glassy Ca-Sc-B-Si-O (cation ratio Ca:Sc:B:Si = 33:24:23:20); ML-r2SCAN with HSE06's shift (remark: a learned potential made the glass; this method failed a lab check); RI at 633 nm 1.736
BaSrHfGeO6 (space group No. 216); ML-DFT-r2SCAN; cohesion energy 6.17 eV atom⁻¹
Y3Au4Al2 (space group No. 12); ML-DFT-r2SCAN; optical reflectivity R at 633 nm 59.5 %
ZrBiO(AsO4) (space group C2/m); ML-DFT-r2SCAN; average volume per atom 14.7 A^3/atom
CaIr2P (space group No. 146); ML-DFT-r2SCAN; magnetic polarization J 0.022 T
Sr3TiMn2F12(10-11) surface (space group No. 162); ML-r2SCAN+U; mean in-plane tensile surface stress 0.27 N/m
ZrScSi7B12 (space group No. 2); ML-DFT-r2SCAN; RMS Fermi velocity 5.45 ×10⁵ m/s
PrSF(001)/Na2S5(011) interface, lattice match 3; ML-r2SCAN+rVV10; interfacial dipole 1.03 eV
Ba3Si2Sb2Pd2 (space group No. 12); ML-r2SCAN+rVV10; maximum plasma energy ħω_p 3.88 eV
TiMo3S8 (space group No. 15); ML-r2SCAN+rVV10 and r2SCAN; highest infrared intensity among the vibrational modes 331 km/mol
BaMg5Ni2 (space group Immm); ML-DFT-r2SCAN; imaginary part of the dielectric constant due to interband transitions at 5 eV 2.09
Sr4CaCu2Fe4F28 (space group No. 5); ML-r2SCAN+U shifted to the HSE06 gap; absorption coefficient at 589 nm from direct transitions 0.1 per μm
LaFeSn2 (space group Cmcm); ML-DFT-r2SCAN; minimum plasma frequency 1.64 eV
TlAc(TeO4)2 (space group No. 12); ML-r2SCAN + spin-orbit coupling; spin-orbit-induced spin splitting in the valence band 0.00 meV
Cd2Fe3AuO8 (space group No. 166); ML-r2SCAN+U and HSE06; total integrated IR intensity 10414 km/mol
Na2Y2SiS6 (space group No. 9); ML-DFT-r2SCAN; largest piezoelectric energy harvesting (PEH) figure of merit 1.82 GPa